Estimates, from a fitted model

compound | ML-estimated band gap [electronvolts]
P₄Si₃: 1.33
cesium indium oxide (CsInO₂): 3.49
Ag₂PRbS₄: 2.97
Li4Ti3Ag2S9: 1.21
Ag₃Sb₀.₈Bi₀.₂S₃: 1.80
GaSb₀.₆₄P₀.₃₆: 1.13
lead zirconium palladium oxide (PbZr₀.₁Pd₀.₉O₃): 0.96
Cs2KInF6: 7.57